Machine-learning estimates:

| Compound | Symmetry | Case | Theory | Remark | Result |
|---|---|---|---|---|---|
| β-Al₀.₇₅In₀.₂₅GaO₃/β-Al₀.₅In₀.₂₅Ga₁.₂₅O₃ heterostructure (substrate: β-Al₀.₇₅Ga₁.₂₅O₃(010)) | - | - | an ML model of a dielectric-dependent hybrid+SOC | this method failed a lab check | VBO (β-Al₀.₇₅In₀.₂₅GaO₃ − β-Al₀.₅In₀.₂₅Ga₁.₂₅O₃) -0.08 eV |
| YVO4 | Cmcm | (010) surface, from the bulk band edges | ML-HSE06 | - | IP 9.35 eV |